Estimated by a model fitted to DFT

estimated r²SCAN+rVV10 predicts that a tetragonal BaNb4O6(001)/tetragonal TiAl(001) stack has an interfacial work of separation of 2.91 J/m². estimated r²SCAN+rVV10 predicts that a hexagonal NaO(10-10)/chalcopyrite CuAlTe2(110) stack has an interfacial work of separation of 1.24 J/m². estimated r²SCAN+rVV10 gives an orthorhombic FeSe2(001)/orthorhombic Bi2O2S(021) stack an interfacial work of separation of 0.62 J/m². estimated r²SCAN+rVV10 gives an orthorhombic Ni2Si(001)/orthorhombic Sr2PdO3(001) stack (remark: this method failed a lab check: work of separation) an interfacial work of separation of 1.64 J/m². estimated r²SCAN+rVV10 predicts that Fm-3m Mg2Sn(111) on P63/mmc InSe(0001) has an interfacial work of separation of 0.41 J/m². estimated r²SCAN+rVV10 predicts that a cubic BaSnO3(110)/orthorhombic Ag2SeO4(011) stack has an interfacial work of separation of 1.46 J/m². estimated r²SCAN+rVV10 predicts that an orthorhombic IrSi(010)/hexagonal MoP(10-11) stack has an interfacial work of separation of 3.52 J/m². estimated r²SCAN+rVV10 gives Fm-3m Co(110) on P63/mmc Ti3SiC2(0001) an interfacial work of separation of 5.32 J/m². estimated r²SCAN+rVV10 predicts that an A15 Nb3Te(111)/cubic AlP(111)B stack (remark: this method failed a lab check: work of separation) has an interfacial work of separation of 2.91 J/m². estimated r²SCAN+rVV10 predicts that a tetragonal CoPt(001)/monoclinic TaTe2(20-1) stack has an interfacial work of separation of 1.63 J/m². estimated r²SCAN+rVV10 gives a Chevrel-phase Mo3Te4(10-11)/matlockite-type BaHCl(001) stack (remark: this method failed a lab check: work of separation) an interfacial work of separation of 0.29 J/m². estimated r²SCAN+rVV10 predicts that a hexagonal YSi2(10-11)/trigonal Li2CeP2(0001) stack (remark: this method failed a lab check: work of separation) has an interfacial work of separation of 0.73 J/m².